Compound	Symmetry	System	Theory	Remark	Result
gold containing dissolved chromium at 850 kelvin	-	-	ML-r2SCAN	-	free energy of segregation to grain boundaries -0.1 eV
lead titanium oxide (PbTiO$_3$)	Pbam, no. 55	-	ML-r²SCANh	-	static dielectric constant 161
1L-WS$_2$ in contact with Sb(01-12)	-	-	ML-r²SCAN+rVV10	-	unrelaxed work of separation 0.3 J/m²
Ca2Ru2Al	Immm	-	ML-r2SCAN	-	plasma frequency 4.5 eV
LiInSi$_2$N$_4$	Pc, no. 7	-	ML-r²SCANh	-	electronic permittivity 4.5
Rb$_2$PuI$_6$	Fm-3m, no. 225	-	ML-r²SCAN+rVV10	-	estimated band gap 0.5 eV
glassy Zr$_{0.76}$H$_{0.24}$ (density 2.551 g/cm³)	-	-	ML-r²SCAN+rVV10	a learned potential made the glass	Young's modulus 98 GPa
VPd$_4$Pt	P2/m, no. 10	-	ML-r2SCAN	-	formation energy -0.2 eV per atom
WSi$_2$(101)/SnO$_2$(101) contact	-	-	ML-r²SCAN+rVV10 with HSE06 band edges	this method failed a lab check	electron barrier -0.2 eV
HfN(100)/SiO$_2$(101) (I-42d) contact	-	-	ML-r²SCAN+rVV10 with HSE06 band edges	this method failed a lab check	electron barrier 2.6 eV
TiPb2O4	P42/mbc	-	ML-r²SCAN0	-	electronic permittivity 5.1
NaTa0.5Sb0.5O3/SrZrO3 on Ba0.5Pb0.5Hf0.75Ti0.25O3(001)	-	-	an ML model of a dielectric-dependent hybrid + SOC	this method failed a lab check	hole barrier from the first layer into the second 0.2 eV
Mg$_3$In$_7$	C2/m, no. 12	-	ML-r2SCAN	-	bulk modulus 45 GPa
Be2HfO4	R-3	(21-31) surface	ML-r2SCAN	-	ionization potential 6.8 eV
Nb$_5$VO$_{15}$	P-1, no. 2	-	ML-HSE06 + SOC	-	mean electron effective mass 1.2 electron masses
Hg$_{0.6875}$Mg$_{0.3125}$Se/In$_{0.9375}$Ga$_{0.0625}$As heterostructure, (001) orientation, at the in-plane lattice constant of In$_{0.9375}$Ga$_{0.0625}$As	-	-	ML-HSE06 + SOC	this method failed a lab check	electron barrier from the first layer into the second 0.1 eV